{"compound": "monoclinic Cs14ZnPoAs14Pt7", "space_group": "C2/c", "method": "ML-DFT (r2SCAN)", "mean lattice thermal conductivity with one isotope of each element at 300 K by the Boltzmann equation in r2SCAN [W/(m K)]": 0.316}
{"compound": "triclinic MnO(SeO4)", "space_group": "P-1", "system": "for T = 300 K", "method": "ML-DFT (r2SCAN)", "isotopically pure lattice thermal conductivity [W/(m K)]": 7.9}
{"compound": "triclinic LiCuSiS3", "space_group": "P-1", "method": "ML-r²SCAN+rVV10", "mean lattice thermal conductivity with one isotope of each element at 300 K by the Boltzmann equation in r2SCAN [W/(m K)]": 3.5}
{"compound": "rhombohedral TbNaO2", "space_group": "R-3m", "method": "ML-DFT (r2SCAN)", "mean lattice thermal conductivity with one isotope of each element at 300 K by the Boltzmann equation in r2SCAN [W/(m K)]": 7.7}
{"compound": "spinel ZnSc2O4", "system": "temperature: 300", "method": "ML-DFT (r2SCAN)", "mean lattice thermal conductivity with one isotope of each element at 300 K by the Boltzmann equation in r2SCAN [W/(m K)]": 15.5}
{"compound": "monoclinic TlAsS2", "space_group": "Cc", "method": "ML-r²SCAN+rVV10", "mean lattice thermal conductivity with one isotope of each element at 300 K by the Boltzmann equation in r2SCAN [W/(m K)]": 0.55}
{"compound": "trigonal Be4HgTePSe2", "space_group": "P3m1", "system": "for T = 300 K", "method": "ML-r²SCAN+rVV10", "isotopically pure lattice thermal conductivity [W/(m K)]": 13.1}
{"compound": "orthorhombic Cs2HgSiSe4", "space_group": "Fddd", "method": "ML-DFT (r2SCAN)", "mean lattice thermal conductivity with one isotope of each element at 300 K by the Boltzmann equation in r2SCAN [W/(m K)]": 0.300}
{"compound": "Gd2Th2UO10", "space_group": "R-3m", "system": "at 300 K", "method": "ML-DFT (r2SCAN)", "isotopically pure lattice thermal conductivity [W/(m K)]": 6.8}
{"compound": "monoclinic Ni2SnO4", "space_group": "P21/c", "method": "ML-DFT (r2SCAN)", "mean lattice thermal conductivity with one isotope of each element at 300 K by the Boltzmann equation in r2SCAN [W/(m K)]": 10.3}
{"compound": "orthorhombic Bi2CuAlS5", "space_group": "Pnma", "system": "for T = 300 K", "method": "ML-DFT (r2SCAN)", "isotopically pure lattice thermal conductivity [W/(m K)]": 1.47}
{"compound": "cubic RbF", "space_group": "Fm-3m", "system": "for T = 300 K", "method": "ML-DFT (r2SCAN)", "isotopically pure lattice thermal conductivity [W/(m K)]": 4.3}
{"compound": "triclinic Ag3SbF12", "space_group": "P-1", "system": "for T = 300 K", "method": "ML-DFT (r2SCAN)", "isotopically pure lattice thermal conductivity [W/(m K)]": 1.20}
{"compound": "trigonal CaCdSe2", "space_group": "P3m1", "system": "for T = 300 K", "method": "ML-r²SCAN+rVV10", "isotopically pure lattice thermal conductivity [W/(m K)]": 2.95}
{"compound": "monoclinic Mg3Np3Zn6Se7S14", "space_group": "P21", "system": "for T = 300 K", "method": "ML-r²SCAN+rVV10", "isotopically pure lattice thermal conductivity [W/(m K)]": 2.22}
{"compound": "monoclinic NdSb3Te6", "space_group": "P21/m", "system": "for T = 300 K", "method": "ML-r²SCAN+rVV10", "isotopically pure lattice thermal conductivity [W/(m K)]": 0.87}
{"compound": "Ba2Sr6Zn3CdP8", "space_group": "P21", "system": "temperature: 300", "method": "ML-DFT (r2SCAN)", "mean lattice thermal conductivity with one isotope of each element at 300 K by the Boltzmann equation in r2SCAN [W/(m K)]": 1.44}
{"compound": "tetragonal Be3Zn4InSe2S6", "space_group": "I-42d", "system": "temperature: 300", "method": "ML-r²SCAN+rVV10", "mean lattice thermal conductivity with one isotope of each element at 300 K by the Boltzmann equation in r2SCAN [W/(m K)]": 8.6}
{"compound": "orthorhombic Na2WS5", "space_group": "Pmma", "system": "for T = 300 K", "method": "ML-r²SCAN+rVV10", "isotopically pure lattice thermal conductivity [W/(m K)]": 0.98}
{"compound": "Cs4K12Na2Cu6Sb3As5", "space_group": "Amm2", "method": "ML-r²SCAN+rVV10", "mean lattice thermal conductivity with one isotope of each element at 300 K by the Boltzmann equation in r2SCAN [W/(m K)]": 0.53}
{"compound": "Ba2YGaS5", "space_group": "Cmc21", "system": "at 300 K", "method": "ML-DFT (r2SCAN)", "isotopically pure lattice thermal conductivity [W/(m K)]": 2.39}
{"compound": "monoclinic RbNbO3", "space_group": "P2/c", "system": "for T = 300 K", "method": "ML-DFT (r2SCAN)", "isotopically pure lattice thermal conductivity [W/(m K)]": 1.55}
{"compound": "trigonal Ag4HfTiSe6", "space_group": "P3", "system": "temperature: 300", "method": "ML-r²SCAN+rVV10", "mean lattice thermal conductivity with one isotope of each element at 300 K by the Boltzmann equation in r2SCAN [W/(m K)]": 0.41}
{"compound": "hexagonal BaZn3ScGaO7", "space_group": "P63mc", "system": "for T = 300 K", "method": "ML-DFT (r2SCAN)", "isotopically pure lattice thermal conductivity [W/(m K)]": 4.0}